BaZrO3(100) [Pm-3m] grown on KSmS2(10-14) [R-3m]; ML-r2SCAN+rVV10 with HSE06 band edges (remark: 4f levels left out); valence offset (film less substrate): -1.7 eV
BaTiO3(100) [P4mm] grown on CdSe(10-10) [P63mc]; ML-r2SCAN+rVV10 with HSE06 band edges; valence offset (film less substrate): -1.9 eV
F-43m GaSb(110) on Cmcm Ta3N5(110); ML-r2SCAN+rVV10 with HSE06 band edges; valence offset (film less substrate): 1.9 eV
As2Se3(010) [P21/c] grown on PbSe(100) [Fm-3m]; ML-r2SCAN+rVV10 with HSE06 band edges; valence offset (film less substrate): -1.2 eV